# Neural-network predictions for materials that may not exist

[an ML model of a dielectric-dependent hybrid + spin-orbit coupling] BaTiₓGe₁₋ₓO₃ (x = 0.5)/BaZrₓTi₁₋ₓO₃ (x = 0.25), coherently strained to (001)-oriented PbSnO₃ (remark: this method failed a lab check): electron barrier from the first layer into the second = -0.8 eV
[an ML model of a dielectric-dependent hybrid + spin-orbit coupling] NaTaO₃/PbHfₓTi₁₋ₓO₃ (x = 0.25), coherently strained to (001)-oriented PbZr₀.₅Hf₀.₅O₃ (remark: this method failed a lab check): electron barrier from the first layer into the second = -0.5 eV
[an ML model of a dielectric-dependent hybrid + spin-orbit coupling] AgNbO₃/LaAlₓSc₁₋ₓO₃ (x = 0.5), coherently strained to (001)-oriented SrTiO₃ (remark: this method failed a lab check): electron barrier from the first layer into the second = 3.3 eV
[an ML model of a dielectric-dependent hybrid + spin-orbit coupling] PbHfO₃/PbSnₓTi₁₋ₓO₃ (x = 0.25), coherently strained to (001)-oriented AgNbO₃ (remark: this method failed a lab check): electron barrier from the first layer into the second = -0.5 eV